Learned estimates of DFT results for possibly hypothetical materials (not calculations).

Crystal	Space group	Functional	Lowest-energy plasmon [eV]
Ca₄Ir₇As₆	Im-3m, No. 229	ML-r²SCAN	18.1
PtCuSn₄	P2₁/m, No. 11	ML-r²SCAN	14.3
La6CuBi5	C2/m	ML-r²SCAN+rVV10	11.6
In₅Ga₂Cu₄	P2/m, No. 10	ML-r²SCAN	12.4
AlAu₂Bi₂	P2₁/m, No. 11	ML-r²SCAN+rVV10	12.0
Ba₂Pd₃CuGe₄	P-4m2, No. 115	ML-r²SCAN	12.2
TiAl₂Mo₈W	R3m, No. 160	ML-r²SCAN	20.9
RbAg₆O₈(NO₃)	Fmm2, No. 42	ML-r²SCAN	3.3
BaRuBN	P4/nmm, No. 129	ML-r²SCAN	10.6
LaGdRh	Imma, No. 74	ML-r²SCAN	11.2
Au₅Sb	P-3, No. 147	ML-r²SCAN	11.5
Hf₉Pd₄Au	P4/mmm, No. 123	ML-r²SCAN	13.7